## Mg3Pt8Pd [R3m, rhombohedral]
ML-r²SCAN results
atomisation energy per atom including spin-orbit effects: 4.72 eV atom⁻¹

## Ca3ScPt2Al3 [P-62m, hexagonal]
ML-r²SCAN results
atomisation energy per atom including spin-orbit effects: 4.17 eV atom⁻¹

## Ir2HfGe [Cmcm, orthorhombic]
ML-r²SCAN results
atomisation energy per atom including spin-orbit effects: 6.38 eV atom⁻¹

## CrAu14Al [Amm2, orthorhombic]
ML-r²SCAN results
atomisation energy per atom including spin-orbit effects: 3.64 eV atom⁻¹

## KSc4O6 [P2_1/m, monoclinic]
ML-r²SCAN results
atomisation energy per atom including spin-orbit effects: 6.46 eV atom⁻¹

## Pt2O2Se [R-3m]
ML-r2SCAN+rVV10 results
atomisation energy per atom including spin-orbit effects: 4.31 eV atom⁻¹

## LaVAgGa2 [P4/nmm, tetragonal]
ML-r²SCAN results
atomisation energy per atom including spin-orbit effects: 3.78 eV atom⁻¹

## BaAgSeF [P4/nmm, tetragonal]
ML-r²SCAN results
atomisation energy per atom including spin-orbit effects: 4.38 eV atom⁻¹

## Ti4SbAsO2 [P-6m2, hexagonal]
ML-r²SCAN results
atomisation energy per atom including spin-orbit effects: 5.35 eV atom⁻¹

## Ni5W4Al [P4/mmm, tetragonal]
ML-r²SCAN results
atomisation energy per atom including spin-orbit effects: 5.79 eV atom⁻¹

## BeRh2Bi2 [Pmmn, orthorhombic]
ML-r²SCAN results
atomisation energy per atom including spin-orbit effects: 3.66 eV atom⁻¹

## La2Rh4SbP3 [P4mm, tetragonal]
ML-r²SCAN results
atomisation energy per atom including spin-orbit effects: 5.24 eV atom⁻¹

## PdScIrNb6 [P-31c, trigonal]
ML-r²SCAN results
atomisation energy per atom including spin-orbit effects: 6.20 eV atom⁻¹

## La2Rh5Cu5 [Cmmm]
ML-r²SCAN results
atomisation energy per atom including spin-orbit effects: 4.83 eV atom⁻¹

## BaIrAu2 [Cmcm]
ML-r²SCAN results
atomisation energy per atom including spin-orbit effects: 4.25 eV atom⁻¹

## Mg5Rh2Pd [P4mm]
ML-r²SCAN results
atomisation energy per atom including spin-orbit effects: 3.39 eV atom⁻¹